Estimated by a model fitted to DFT

Cu (111) on top of Ni2B (101) by ML-predicted r2SCAN+rVV10 → ideal work of separation (W_sep) 3.64 J m⁻²
TiSi2 (111) (Fddd) on top of YbSi2 (10-11) by ML-predicted r2SCAN+rVV10 → ideal work of separation (W_sep) 1.65 J m⁻²
P63/mmc Zr(0001) on P63/mmc Ta2GaC(0001) by ML-predicted r2SCAN+rVV10 → ideal work of separation (W_sep) 5.09 J m⁻²
KZnF3 (110) on top of SiO2 (100) (I-42d) by ML-predicted r2SCAN+rVV10 → ideal work of separation (W_sep) 2.06 J m⁻²
V (111) on top of Pt (111) by ML-predicted r2SCAN+rVV10 → ideal work of separation (W_sep) 5.71 J m⁻²
LaPb3 (100) on top of Ti5Si4 (001) by ML-predicted r2SCAN+rVV10 → ideal work of separation (W_sep) 2.15 J m⁻²
Sn(100) on TiSi2(111) (C49 structure) by ML-predicted r2SCAN+rVV10 (remark: this method has passed no lab check, and failed one on pairs that react) → separation work 1.23 J m⁻²
TmMg (100) on top of hexagonal Co (10-11) by ML-predicted r2SCAN+rVV10 → ideal work of separation (W_sep) 3.35 J m⁻²
Cu3Au (100) on top of CuBSe2 (101) by ML-predicted r2SCAN+rVV10 (remark: this method failed a lab check: work of separation) → ideal work of separation (W_sep) 2 J m⁻²
Mo2GaC (0001) on top of Pd3Te2 (110) by ML-predicted r2SCAN+rVV10 → ideal work of separation (W_sep) 3.61 J m⁻²
NbPd3 (101) on top of V3Sn (110) by ML-predicted r2SCAN+rVV10 → ideal work of separation (W_sep) 5.53 J m⁻²
PdCoO2 (0001) on top of Ge2ON2 (100) by ML-predicted r2SCAN+rVV10 (remark: this method failed a lab check: work of separation) → ideal work of separation (W_sep) 3.15 J m⁻²
CoB (001) on top of Ca2Sn (100) by ML-predicted r2SCAN+rVV10 (remark: this method failed a lab check: work of separation) → ideal work of separation (W_sep) 2.3 J m⁻²
Mo3Al2C (100) on top of ScAl3 (111) by ML-predicted r2SCAN+rVV10 → ideal work of separation (W_sep) 3.33 J m⁻²
I4/mcm CoSn2(101) on Pnma SrH2(011) by ML-predicted r2SCAN+rVV10 (remark: this method failed a lab check: work of separation) → ideal work of separation (W_sep) 1.07 J m⁻²
Fd-3m LaRh2(100) on Pm-3m LuMg(110) by ML-predicted r2SCAN+rVV10 → ideal work of separation (W_sep) 3.28 J m⁻²
Pm-3m BaNbO3(110) on F-43m CdTe(110) by ML-predicted r2SCAN+rVV10 (remark: this method failed a lab check: work of separation) → ideal work of separation (W_sep) 0.55 J m⁻²
Ru (10-10) on top of TiO2 (110) (P4_2/mnm) by ML-predicted r2SCAN+rVV10 (remark: this method failed a lab check: work of separation) → ideal work of separation (W_sep) 1.44 J m⁻²
CuPd(110) on LaGaO3(100) (orthorhombic perovskite structure) by ML-predicted r2SCAN+rVV10 (remark: this method failed a lab check: a work of adhesion's change between two substrates) → separation work 1.45 J m⁻²
TiTc (111) on top of Na2O (111) by ML-predicted r2SCAN+rVV10 (remark: this method failed a lab check: work of separation) → ideal work of separation (W_sep) 1.55 J m⁻²
TiSi (001) on top of TiRu (111) by ML-predicted r2SCAN+rVV10 → ideal work of separation (W_sep) 3.84 J m⁻²
Zn(0001) on Sn-ended SrSnO3(010) (orthorhombic perovskite structure) by ML-predicted r2SCAN+rVV10 (remark: this method failed a lab check: a work of adhesion's change between two substrates) → separation work 1.23 J m⁻²
PrB6 (111) on top of WB2 (10-12) by ML-predicted r2SCAN+rVV10 → ideal work of separation (W_sep) 2.45 J m⁻²
HfB2 (0001) on top of Nb4N5 (100) by ML-predicted r2SCAN+rVV10 → ideal work of separation (W_sep) 4.34 J m⁻²
LaSn3 (110) on top of CdGeAs2 (110) by ML-predicted r2SCAN+rVV10 (remark: this method failed a lab check: work of separation) → ideal work of separation (W_sep) 1.12 J m⁻²
Co (0001) in contact with Li2CO3 (001) by ML-predicted r2SCAN+rVV10 (remark: this method failed a lab check: a work of adhesion's change between two substrates) → separation work 0.42 J m⁻²
LiGa (111) on top of rhombohedral MoS2 (0001) by ML-predicted r2SCAN+rVV10 (remark: this method failed a lab check: work of separation) → ideal work of separation (W_sep) 0.52 J m⁻²
P63/mmc PtSb(10-10) on P63/mmc Co(0001) by ML-predicted r2SCAN+rVV10 → ideal work of separation (W_sep) 2.21 J m⁻²
P4/mmm MnGa(001) on I41/amd TiO2(101) by ML-predicted r2SCAN+rVV10 (remark: this method failed a lab check: work of separation) → ideal work of separation (W_sep) 1.87 J m⁻²
P-6m2 WN(10-10) on C2/m As2Te3(001) by ML-predicted r2SCAN+rVV10 (remark: this method failed a lab check: work of separation) → ideal work of separation (W_sep) 0.5 J m⁻²
CsAu (110) on top of AlInN2 (100) [wurtzite (11-20)] by ML-predicted r2SCAN+rVV10 → ideal work of separation (W_sep) 0.74 J m⁻²
Fe3Al2Si4 (010) on top of TiTe2 (0001) by ML-predicted r2SCAN+rVV10 → ideal work of separation (W_sep) 1.12 J m⁻²